Crystal  Symmetry  Theory  Result
monoclinic V4GeTc2Sb  No. 5  ML-r2SCAN  states at the Fermi level 0.625 per eV per atom
rhombohedral Sr3LaV4Se12  No. 160  ML-r2SCAN+U  states at the Fermi level 0.267 per eV per atom
K4LiCe3S8  R-3m  ML-r2SCAN+rVV10  net magnetic moment 0.063 μB/atom
monoclinic Rb2MgZnAg  No. 10  ML-r2SCAN  rms Fermi velocity 5.51 ×10⁵ m/s